Machine-learning estimates, not calculations

We ran ML-r2SCAN on Sr_i carrying total charge +2 in C [Fd-3m] (diamond-cubic) and found that its migration barrier is 2.76 eV.
When interstitial N diffusion in HfO2 [P21/c] (monoclinic, charge +3) is calculated with ML-estimated r2SCAN, the hopping barrier for long-range diffusion is 1.9 eV.
When interstitial Ca in charge state +2 in GaP [F-43m] (zinc-blende) is calculated with estimated HSE06, the migration barrier is 1.48 eV.
When mobile interstitial Co with charge -1 in SiGe [F-43m] (ordered zinc-blende) is calculated with surrogate r2SCAN, the long-range migration barrier is 0.57 eV.
When S hopping via vacancies in LiTaO3 [R3c] (rhombohedral, on O's site, paired with a vacancy of O, charge +2) is calculated with ML-estimated r2SCAN, the migration barrier is 2.02 eV.
We ran ML-r2SCAN on Si-site Mn with an adjacent Si vacancy [+2] in silicon and found that its migration barrier is 1.54 eV.
We ran ML-predicted r2SCAN on P on interstitial sites with charge +3 in GeO2 [P3121] (α-quartz) and found that its long-range migration barrier is 1.59 eV.
We ran ML-estimated r2SCAN on diffusing Au interstitials, q = +1 in GaSb (zinc-blende) and found that its migration barrier is 0.32 eV.
When diffusing W interstitials in charge state +3 in tetragonal ZrO2 is calculated with ML-predicted HSE06, the diffusion barrier is 2.4 eV.
We ran ML-predicted r2SCAN on interstitial Pt diffusion in BeO [P63mc] (wurtzite, charge +2) and found that its activation energy for migration is 1.68 eV.
When the -2 state of Be on B moving with a neighbouring V_B in BAs [F-43m] (zinc-blende) is calculated with ML-estimated r2SCAN, the migration barrier is 3.28 eV.
We ran surrogate r2SCAN on the +1 state of diffusing Sc interstitials in YF3 [Pnma] (orthorhombic) and found that its migration barrier is 1.19 eV.
We ran ML-r2SCAN on I on the O site paired with a O vacancy in the +1 charge state in Ga2O3 (β-phase) and found that its hopping barrier for long-range diffusion is 3.53 eV.
We ran estimated r2SCAN on Sb on interstitial sites in the -1 charge state in garnet Y3Al5O12 and found that its migration barrier is 0.72 eV.
When Mo_i(+1) in SnO2 (rutile) is calculated with ML-estimated r2SCAN, the diffusion barrier is 1.04 eV.
When Sb_int in charge state +1 in AlN (wurtzite) is calculated with ML-r2SCAN, the hopping barrier for long-range diffusion is 1.59 eV.
When Cu migration by the vacancy mechanism in TiO2 [P42/mnm] (rutile, on Ti's site, paired with a vacancy of Ti, charge -6) is calculated with ML-estimated HSE06, the long-range migration barrier is 1.59 eV.
When the In_Si-V_Si pair, q = -2 in SiC [F-43m] (3C) is calculated with estimated r2SCAN, the migration barrier is 4.06 eV.
We ran ML-r2SCAN on interstitially diffusing Cr in charge state 0 in WSe2 [P63/mmc] (bulk 2H) and found that its rate-limiting migration barrier is 1.14 eV.
We ran estimated HSE06 on diffusing N interstitials with charge 0 in wurtzite ZnO and found that its long-range migration barrier is 1.94 eV.
When aluminum hopping via vacancies in NiSi [Pnma] (orthorhombic, on Si's site, paired with a vacancy of Si) is calculated with ML-r2SCAN, the kinetic barrier to long-range diffusion is 1.61 eV.
We ran ML-r2SCAN on Ga on the N site paired with a N vacancy [-1] in orthorhombic Si2N2O and found that its migration energy is 4.22 eV.
When the -1 state of H_Ge + V_Ge complex in germanium is calculated with ML-predicted r2SCAN, the migration barrier is 1.44 eV.
We ran ML-predicted r2SCAN on F migration by the interstitial mechanism in Cu2O [Pn-3m] (cuprite, charge +1) and found that its migration energy is 0.92 eV.
When mobile interstitial Ru [+1] in ZnSe (zinc-blende) is calculated with ML-predicted HSE06, the hopping barrier for long-range diffusion is 0.69 eV.
We ran ML-HSE06 on interstitial tantalum diffusion in La2O3 [P-3m1] (hexagonal, charge +4) and found that its hopping barrier for long-range diffusion is 1.89 eV.